Values estimated by a neural network for possibly hypothetical materials (not simulated directly)

With ML-r2SCAN+rVV10 with HSE06 band edges, we obtain for calcium(111) in contact with Li-terminated lithium aluminate (101) an electron injection barrier of 1.0 eV.
With ML-r2SCAN+rVV10 with HSE06 band edges, we obtain for Ir(001) on BaSO4(100) (baryte structure) an electron injection barrier of 4.0 eV.
With ML-r2SCAN+rVV10 with HSE06 band edges, we obtain for CuZn(110) in contact with gallium phosphate (01−12) an electron injection barrier of 2.4 eV.
Calculations on zinc(0001) in contact with calcium fluoride (111) with ML-r2SCAN+rVV10 with HSE06 band edges yield an electron injection barrier of 3.7 eV.